Estimated by a model fitted to DFT

ML-r2SCAN+rVV10 gives Im-3m Cs(100) on Fm-3m Al(100) a work of separation of 0.61 J/m².
ML-r2SCAN+rVV10 gives Im-3m Nb (100)/P2_1/c MoO2 (010) a work of separation of 3.14 J/m².